| formula | space group | theory | isochoric specific heat at 298 K [J/(g K)] |
|---|---|---|---|
| CdRuGd2 | Fm-3m | ML-r2SCAN | 0.19 |
| Be6PN3 | Ia-3 | ML-r2SCAN | 1.1 |
| Pd2SeO6 | P-1 | ML-r2SCAN+rVV10 | 0.42 |
| LuMg2TmO6 | R3 | ML-r2SCAN | 0.40 |
| Ag3ScTeS2 | C2 | ML-r2SCAN | 0.29 |
| WYN3 | P2_1/m | ML-r2SCAN | 0.29 |
| Co2Mn3Ge3 | P6_3/mcm | ML-r2SCAN | 0.37 |
| FeGa8Sn7F40 | P1 | ML-r2SCAN | 0.54 |